Surrogate-model predictions for real and hypothetical materials (not simulated directly).

We ran ML-r2SCAN meta-GGA on NbW₄Ir₅ [P4/mmm] and found that its CIELAB lightness is 80.5.
When Au₅In₂Sn₂ [C2/m] is calculated with ML-r2SCAN meta-GGA, the CIELAB lightness is 88.7.
When ZnAg6Sn8Pd2 [C2/m] is calculated with ML-r2SCAN meta-GGA, the CIELAB lightness is 89.6.
We ran ML-r2SCAN meta-GGA on SrSc₂Ag₄ [I4/mmm] and found that its CIELAB lightness is 76.0.
We ran ML-r²SCAN+rVV10 on Bi₃Te₂C₂ [C2/m] and found that its CIELAB lightness is 74.1.
We ran ML-r2SCAN meta-GGA on La₆Si₃Bi₁₈As₃Ir₃Ru₂ [R3̄m] and found that its CIELAB lightness is 78.8.
When FeCo₇Ni₄ [P1̄] is calculated with ML-r2SCAN meta-GGA, the CIELAB lightness is 83.4.
We ran ML-r2SCAN meta-GGA on Sr4Mg7Ga3Pt5Rh3 [I4/mmm] and found that its CIELAB lightness is 80.6.
When Ba₂Au₃As [Fmmm] is calculated with ML-r2SCAN meta-GGA, the CIELAB lightness is 72.5.
We ran ML-r2SCAN meta-GGA on LaInIrGa [Amm2] and found that its CIELAB lightness is 76.8.
We ran ML-r2SCAN meta-GGA on BaPd₂Te₁₀ [Fmmm] and found that its CIELAB lightness is 81.2.
When Al₆WSb [P6̄m2] is calculated with ML-r2SCAN meta-GGA, the CIELAB lightness is 81.7.
When La₅Pd₅Ag₂ [C2/m] is calculated with ML-r2SCAN meta-GGA, the CIELAB lightness is 73.0.
We ran ML-r2SCAN meta-GGA on ZnGa₁₂Ni₆ [R3̄] and found that its CIELAB lightness is 81.7.
When La₃Hf₃Mo₃Pd₂Au₅ [Immm] is calculated with ML-r2SCAN meta-GGA, the CIELAB lightness is 78.1.
When Nb₂AuIn₂ [Cmmm] is calculated with ML-r2SCAN meta-GGA, the CIELAB lightness is 78.5.
When Pt₂W₂Ir [I4/mmm] is calculated with ML-r2SCAN meta-GGA, the CIELAB lightness is 82.7.
We ran ML-r2SCAN meta-GGA on Hf₁₁Ga₂H₉N₇ [I4/mmm] and found that its CIELAB lightness is 76.2.
When chromium dinitride [Cmmm] is calculated with ML-r²SCAN+rVV10, the CIELAB lightness is 75.5.
We ran ML-r2SCAN meta-GGA on TaNi₄Zn₃ [P4/mmm] and found that its CIELAB lightness is 79.5.
We ran ML-r2SCAN meta-GGA on CsCd3F9 [P6/mmm] and found that its CIELAB lightness is 43.2.
When MgInGa₄ [Immm] is calculated with ML-r2SCAN meta-GGA, the CIELAB lightness is 90.7.
When Au₅ZnSb [P4/mmm] is calculated with ML-r2SCAN meta-GGA, the CIELAB lightness is 89.5.
When Sr₂Pd₄Sn₃Bi [P4̄m2] is calculated with ML-r2SCAN meta-GGA, the CIELAB lightness is 82.9.
We ran ML-r2SCAN meta-GGA on Sr4VCo4Sb15 [P3m1] and found that its CIELAB lightness is 77.5.
We ran ML-r2SCAN meta-GGA on La₂Al₄Pt [R3m] and found that its CIELAB lightness is 80.8.
We ran ML-r2SCAN meta-GGA on Mg₁₄CoPd [P6̄m2] and found that its CIELAB lightness is 91.4.
We ran ML-r2SCAN meta-GGA on PdCu₂Au [Fm3̄m] and found that its CIELAB lightness is 82.2.
We ran ML-r2SCAN meta-GGA on YTi₈Zn₅Rh₃W [P4/nmm] and found that its CIELAB lightness is 79.2.
When Ca₂YIn₉ [R3̄m] is calculated with ML-r2SCAN meta-GGA, the CIELAB lightness is 88.5.
We ran ML-r2SCAN meta-GGA on PtGa₃ [Cmcm] and found that its CIELAB lightness is 82.8.
When MgZr₂Al₉ [P4/mmm] is calculated with ML-r2SCAN meta-GGA, the CIELAB lightness is 81.6.